# A fitted model's guesses for real and hypothetical materials (not first-principles results)

[ML-r2SCAN] YCu2RhPt2Zn3 [Amm2]: lowest plasmon frequency = 12.8 eV
[ML-r2SCAN] MoPd12In3 [P4/mmm]: lowest plasmon frequency = 15.6 eV
[ML-r²SCAN+rVV10] SrInGeF [P4/nmm]: lowest plasmon frequency = 6.1 eV
[ML-r2SCAN] Ti2Pd6Cu [Fmmm]: lowest plasmon frequency = 9.0 eV